Approximate values from a learned model for possibly hypothetical materials

compound  method  remark  VBO (film − the substrate) [eV]
I4/mmm Rb2HgO2(001) on F-43m InP(110)  ML-r2SCAN+rVV10 with HSE06 band edges  -  0.88
cubic lithium sulfide (111) on hexagonal molybdenum diselenide (0001), coincidence cell 2  ML-r2SCAN+rVV10 with HSE06 band edges  -  -0.05
rhombohedral LaCuO2(01-12) on rhombohedral aluminum fluoride (01-12)  ML-r2SCAN+rVV10 with HSE06 band edges  -  5.61
Pbcn AlTaO4(010) on Fd-3m Si(100)  ML-r2SCAN+rVV10 with HSE06 band edges  -  -3.93
Fm-3m MgO(100) on I-42d CdSnP2(110)  ML-r2SCAN+rVV10 with HSE06 band edges  -  -1.43
cubic calcium oxide (100) on monoclinic strontium metasilicate (11-1)  ML-r2SCAN+rVV10 with HSE06 band edges  -  2.13
trigonal lithium hexafluorozirconate (10-10) on tetragonal tribarium silicate (001)  ML-r2SCAN+rVV10 with HSE06 band edges  -  -5.86
cubic gallium nitride (110) on cubic cadmium selenide (110)  ML-r2SCAN+rVV10 with HSE06 band edges  -  -0.61
P-1 In4Sn3O12(100) on P21/c Bi2O3(010)  ML-r2SCAN+rVV10 with HSE06 band edges  -  -1.58
cubic sodium iodide (100) on rhombohedral silver indium oxide (01-12)  ML-r2SCAN+rVV10 with HSE06 band edges  -  -0.14
cubic lithium chloride (100) on orthorhombic calcium orthogermanate (100)  ML-r2SCAN+rVV10 with HSE06 band edges  -  -0.40
cubic praseodymium nitride (100) on orthorhombic SrGd2O4(100)  ML-r2SCAN+rVV10 with HSE06 band edges  4f levels left out  2.36
cubic zinc gallate (111) on tetragonal hafnium oxide (001)  ML-r2SCAN+rVV10 with HSE06 band edges  -  1.32
P63/m Si3N4(10-10) on P-3m1 TiS2(0001)  ML-r2SCAN+rVV10 with HSE06 band edges  -  -0.98
Fddd BaAu2P4(011) on Pa-3 SrN2O6(100)  ML-r2SCAN+rVV10 with HSE06 band edges  -  4.69
Fm-3m PbF2(110) on R-3 MgTiO3(0001)  ML-r2SCAN+rVV10 with HSE06 band edges  -  0.11
trigonal CaMg2Bi2(0001) on cubic lutetium titanate (110)  ML-r2SCAN+rVV10 with HSE06 band edges  -  4.34
trigonal Ba5Nb4O15(0001) on orthorhombic lead zirconate (001)  ML-r2SCAN+rVV10 with HSE06 band edges  -  -1.54
P-4m2 Si3Ge(210) [diamond structure (310)] on R3m BaTiO3(11-20)  ML-r2SCAN+rVV10 with HSE06 band edges  -  3.33
I41/amd HfSiO4(100) on P63/mmc MoTe2(0001)  ML-r2SCAN+rVV10 with HSE06 band edges  -  -3.92
hexagonal yttrium indium oxide (10-10) on orthorhombic Zn2PN3(100)  ML-r2SCAN+rVV10 with HSE06 band edges  -  -1.35
Fm-3m RbI(100) on Fm-3m CaTe(100)  ML-r2SCAN+rVV10 with HSE06 band edges  -  -2.05
P21/c As2Se3(010) on P63mc InN(11-20)  ML-r2SCAN+rVV10 with HSE06 band edges  -  0.58
tetragonal barium ditelluride (101) on tetragonal hafnium oxide (101)  ML-r2SCAN+rVV10 with HSE06 band edges  -  3.53